Estimated by a model fitted to DFT

tetragonal CaZnF4(001)/TiO2(100) [P4_2/mnm] interface | ML-predicted r²SCAN+rVV10 | ideal work of separation (W_sep) 0.95 J m-2
R-3m Ba2NF(0001) on Pnma SnSe(100) | ML-predicted r²SCAN+rVV10 | ideal work of separation (W_sep) 0.45 J m-2
Pm-3m NiAl(110) on I4/mmm ZrH2(101) | ML-predicted r²SCAN+rVV10 | ideal work of separation (W_sep) 2.42 J m-2
NiAl(110) on MgAl2O4(001) (spinel structure) | ML-predicted r²SCAN+rVV10 (remark: this method failed a lab check: a work of adhesion's change between two substrates) | separation work 0.62 J m-2
R32 Ni3Se2(11-20) on Fm-3m PbS(100) | ML-predicted r²SCAN+rVV10 (remark: this method failed a lab check: work of separation) | ideal work of separation (W_sep) 1.77 J m-2
tetragonal MoO2(001)/TiSi2(001) [Cmcm] interface | ML-predicted r²SCAN+rVV10 | ideal work of separation (W_sep) 2.14 J m-2
Fd-3m ZrMo2(111) on I4/mcm CsN3(110) | ML-predicted r²SCAN+rVV10 (remark: this method failed a lab check: work of separation) | ideal work of separation (W_sep) 0.95 J m-2
Sr(111) bonded to V-ended V3Si(111) | ML-predicted r²SCAN+rVV10 (remark: this method has passed no lab check, and failed one on pairs that react) | separation work 1.66 J m-2